Ti with Sr in solid solution (900 K); ML-r2SCAN meta-GGA; free energy of grain boundary segregation -0.5 eV
Ru with Co in solid solution (400 K); ML-r2SCAN meta-GGA; free energy of grain boundary segregation -0.3 eV
W with S in solid solution (450 K); ML-r2SCAN meta-GGA; free energy of grain boundary segregation -2.9 eV
F-doped hcp-Co at 850 K; ML-r2SCAN meta-GGA; free energy of grain boundary segregation -1.1 eV
Cu with Se in solid solution (650 K); ML-r2SCAN meta-GGA; free energy of grain boundary segregation -0.8 eV
Mn in Cu at 700 K; ML-r2SCAN meta-GGA; free energy of grain boundary segregation -0.2 eV
Cu with Mg in solid solution (700 K); ML-r2SCAN meta-GGA; free energy of grain boundary segregation -0.5 eV
Ru with Te in solid solution (500 K); ML-r2SCAN meta-GGA; free energy of grain boundary segregation -1.0 eV
Al with Zr in solid solution (650 K); ML-r2SCAN meta-GGA; free energy of grain boundary segregation -0.4 eV
Cu with Ga in solid solution (850 K); ML-r2SCAN meta-GGA; free energy of grain boundary segregation -0.2 eV
In in Ta at 650 K; ML-r2SCAN meta-GGA; free energy of grain boundary segregation -0.4 eV
Ru with S in solid solution (600 K); ML-r2SCAN meta-GGA; free energy of grain boundary segregation -1.7 eV